Machine-learning estimates, not calculations

[ML-predicted r2SCAN+rVV10] TiAl(101) on YVO4(100) (zircon structure) (remark: this method failed a lab check: a work of adhesion's change between two substrates): interfacial cleavage energy = 1.6 J m⁻²
[ML-predicted r2SCAN+rVV10] HfRu(110) grown on ZnGeP2(110) (remark: this method failed a lab check: work of separation): work of separation (WoS) = 2.9 J m⁻²
[ML-predicted r2SCAN+rVV10] P63/mmc NiSb(10-10) on Pm-3m CoGa(111): work of separation (WoS) = 2.26 J m⁻²
[ML-predicted r2SCAN+rVV10] Co2Si(100) grown on Pb3O4(100) (remark: this method failed a lab check: work of separation): work of separation (WoS) = 2.11 J m⁻²
[ML-predicted r2SCAN+rVV10] P63/mmc Nb2GaC(0001) on Pm-3m Sc3InN(100): work of separation (WoS) = 3.16 J m⁻²
[ML-predicted r2SCAN+rVV10] TiSi2(010) (Cmcm) grown on Ag2O3(010) (remark: this method failed a lab check: work of separation): work of separation (WoS) = 9.35 J m⁻²
[ML-predicted r2SCAN+rVV10] TaNi2(001) grown on NiSb(10-10): work of separation (WoS) = 2.87 J m⁻²
[ML-predicted r2SCAN+rVV10] Ge(110) grown on KYS2(10-14): work of separation (WoS) = 0.62 J m⁻²
[ML-predicted r2SCAN+rVV10] Ni3Si(100) grown on ScF3(100) (remark: this method failed a lab check: work of separation): work of separation (WoS) = 0.71 J m⁻²
[ML-predicted r2SCAN+rVV10] Ti5Al2C3(0001) grown on Ir4Si5(001): work of separation (WoS) = 4.55 J m⁻²
[ML-predicted r2SCAN+rVV10] ZnTe(100) grown on LiAlSi(110): work of separation (WoS) = 0.68 J m⁻²
[ML-predicted r2SCAN+rVV10] Pd3B(110) grown on β-MoTe2(001): work of separation (WoS) = 1.15 J m⁻²
[ML-predicted r2SCAN+rVV10] Mo2B(001) grown on MgAl2O4(100) (remark: this method failed a lab check: work of separation): work of separation (WoS) = 2.7 J m⁻²
[ML-predicted r2SCAN+rVV10] Sn-terminated Ti2SnC(0001) (211 MAX type) covered by Rh(111) (remark: this method has passed no lab check, and failed one on pairs that react): interfacial cleavage energy = 3.75 J m⁻²
[ML-predicted r2SCAN+rVV10] R-3m HgIn(10-14) on C2/m Ni3Sn4(20-1): work of separation (WoS) = 1.82 J m⁻²
[ML-predicted r2SCAN+rVV10] InSe(0001) (P-6m2) grown on trigonal La2O3(0001): work of separation (WoS) = 0.38 J m⁻²
[ML-predicted r2SCAN+rVV10] RbErS2(10-14) grown on AlGaAs2(100) [zincblende (110)]: work of separation (WoS) = 0.7 J m⁻²
[ML-predicted r2SCAN+rVV10] MoSe2(0001) grown on La2Pd2O5(100): work of separation (WoS) = 0.46 J m⁻²
[ML-predicted r2SCAN+rVV10] Fm-3m DyH2(111) on Fm-3m NiSi2(111): work of separation (WoS) = 2.59 J m⁻²
[ML-predicted r2SCAN+rVV10] BaAg5(11-21) grown on ZnPtF6(01-12) (remark: this method failed a lab check: work of separation): work of separation (WoS) = 2.19 J m⁻²
[ML-predicted r2SCAN+rVV10] Cmc21 Si2N2O(100) on R-3m Sr3P2O8(01-12): work of separation (WoS) = 2.18 J m⁻²
[ML-predicted r2SCAN+rVV10] HoTl(100) grown on ZnTe(100) (remark: this method failed a lab check: work of separation): work of separation (WoS) = 2 J m⁻²
[ML-predicted r2SCAN+rVV10] Fe(100) grown on PbSe(111) (remark: this method failed a lab check: work of separation): work of separation (WoS) = 1.53 J m⁻²
[ML-predicted r2SCAN+rVV10] YB2(10-10) grown on PrBr3(10-11) (remark: this method failed a lab check: work of separation): work of separation (WoS) = 1.2 J m⁻²